# Estimates from a network trained on simulations

Crystal; Theory; Remark; Formation energy relative to the pure elements [eV per atom]
amorphous Ni-Fe-Ta (43 at.% Fe and 10 at.% Ta, balance Ni); ML-r²SCAN; a learned potential made the glass; 0.03
amorphous Mo56B20Lu17Al7 oxide; ML-r2SCAN+rVV10; a learned potential made the glass; -2.61
amorphous Fe-B-Hf (22 at.% B and 9 at.% Hf, balance Fe); ML-r²SCAN; a learned potential made the glass; -0.03
amorphous Hf-Sb-Se (24 at.% Sb and 15 at.% Se, balance Hf); ML-r2SCAN+rVV10; a learned potential made the glass; -0.57
amorphous Sb20Bi4Te76; ML-r2SCAN+rVV10; a learned potential made the glass; 0.04
amorphous Hf-Se-B-Si (21 at.% Se, 14 at.% B and 14 at.% Si, balance Hf); ML-r²SCAN; a learned potential made the glass; -0.75
amorphous Te-Sb-La-As (21 at.% Sb, 14 at.% La and 9 at.% As, balance Te); ML-r2SCAN+rVV10; a learned potential made the glass; -0.35
amorphous Al36.6Zr4.1O52.3N7.1; ML-r2SCAN+rVV10; a learned potential made the glass; -3.01
amorphous Hf82La10Al8 oxynitride with 39% N; ML-r2SCAN+rVV10; a learned potential made the glass; -2.89
amorphous Si25.6Y9.7Al3.5O41.6N19.6; ML-r2SCAN+rVV10; a learned potential made the glass; -2.56
amorphous Cu-Zr (38 at.% Zr, balance Cu); ML-r²SCAN; a learned potential made the glass; -0.06
amorphous Zr-Fe (36 at.% Fe, balance Zr); ML-r²SCAN; a learned potential made the glass; 0.09
amorphous Hf59Zr22Si19 oxide; ML-r2SCAN+rVV10; a learned potential made the glass; -3.56
amorphous Ta-Si-Mg-O (cation ratio Ta:Si:Mg = 62:25:13); ML-r2SCAN+rVV10; a learned potential made the glass; -3.01
amorphous Te-Se-As (16 at.% Se and 14 at.% As, balance Te); ML-r2SCAN+rVV10; a learned potential made the glass; 0.10
amorphous Si-Al-Ge-P-O (cation ratio Si:Al:Ge:P = 40:26:24:10); ML-r2SCAN+rVV10; a learned potential made the glass; -2.63
amorphous C41W34H25 at 2.373 g/cm³; ML-r2SCAN+rVV10; a learned potential made the glass; 0.34
amorphous (Si0.6Ti0.4)O2; ML-r2SCAN+rVV10; a learned potential made the glass; -3.06
amorphous Se-Hf-Sb-Ge (26 at.% Hf, 18 at.% Sb and 12 at.% Ge, balance Se); ML-r2SCAN+rVV10; a learned potential made the glass; -0.79
amorphous Y-N-O (41 at.% N and 5 at.% O, balance Y, 2.572 g/cc); ML-r2SCAN+rVV10; a learned potential made the glass; -1.75
amorphous Si-Mg-B-O (cation ratio Si:Mg:B = 59:36:5); ML-r2SCAN+rVV10; a learned potential made the glass; -2.95
amorphous Al23.1La16.8Ba5.4O33.3N21.3; ML-r2SCAN+rVV10; a learned potential made the glass; -2.58
amorphous Hf-Nb-O (cation ratio Hf:Nb = 86:14); ML-r2SCAN+rVV10; a learned potential made the glass; -3.61
amorphous B-Si-La-O (cation ratio B:Si:La = 54:35:11); ML-r2SCAN+rVV10; a learned potential made the glass; -2.83
amorphous Ba55Al31Ge14 oxide; ML-r2SCAN+rVV10; a learned potential made the glass; -2.98
amorphous Si23.1Al16.1O42N18.9; ML-r2SCAN+rVV10; a learned potential made the glass; -2.39
amorphous S-Te-Ge (33 at.% Te and 6 at.% Ge, balance S); ML-r2SCAN+rVV10; a learned potential made the glass; 0.07
amorphous Sn53Zr30B17 oxide; ML-r2SCAN+rVV10; a learned potential made the glass; -2.42
amorphous Se-Ge-As (32 at.% Ge and 21 at.% As, balance Se); ML-r2SCAN+rVV10; a learned potential made the glass; -0.09
amorphous Al94Mg6 oxynitride with 66% N; ML-r2SCAN+rVV10; a learned potential made the glass; -1.93
amorphous Si-As (49 at.% As, balance Si); ML-r2SCAN+rVV10; a learned potential made the glass; -0.01
amorphous Al74Nb14Hf12 oxide; ML-r2SCAN+rVV10; a learned potential made the glass; -3.23